Rough figures, taken from calculations and perturbed at random

Task: estimate the approximate HSE06 result for Hf-site Al paired with an interstitial H atom in polar orthorhombic HfO2 (Pca21).
Answer: binding energy (isolated defects minus complex) for Fermi energy at the conduction band edge -0.03 eV